Estimates, from a fitted model

# ML-estimated band gap [eV]; ML-estimated shear modulus [gigapascals]; ML-estimated total thermal conductivity [W/mK]; ML-estimated compression modulus [GPa]
Ba2Al4HgSe9 | 3.07 18 0.69 34
K2Cs2PdBr8 | 1.46 5.5 0.493 12
NiSb0.75P0.25S3 | 1.18 22 1.81 35
Cd0.1In0.9Sb0.8Te0.2 | 0.41 20 2.27 45
Ag2Zn0.4Sr0.6SiS4 | 2.66 20 0.342 59
Al0.15ClFe0.85O | 2.22 21 4.94 39
NiBi38O58 | 2.86 30 1.17 59
Sr0.96Ba0.04TmCuSe3 (Cmcm) | 2.07 28 1.30 53
Nd3TeCl3O6 | 3.64 40 1.47 90
TiSmBrO3 | 3.26 40 2.09 80
Fe0.17Zr0.8Sn0.2Se2 | 0.59 24 1.18 50
Ca0.9Ba0.1CdO2 | 3.52 57 3.33 120
CuRb4Sb2Cl12 | 1.31 7.7 0.477 17
Sm0.5Nd0.5Bi2BrO4 | 2.21 35 1.38 71
BiAl(SbO4)2 | 3.50 80 4.26 150
AgBiP0.6As1.4Se6 | 1.22 14 0.58 34